Values estimated by a neural network for known or invented materials (not simulated directly):

orthorhombic GaTeCl in Pnnm, gallium-site magnesium / ML-DD-RSH-CAM (remark: further charges may be stable) / (0/-1) thermodynamic transition level above the valence band edge 1.16 eV
monoclinic NiSeO4 (nickel(II) selenate) in Cc, oxygen vacancy / ML-r2SCAN with HSE06 band edges (remark: further charges may be stable) / (0/-1) thermodynamic transition level above the valence band edge 3.33 eV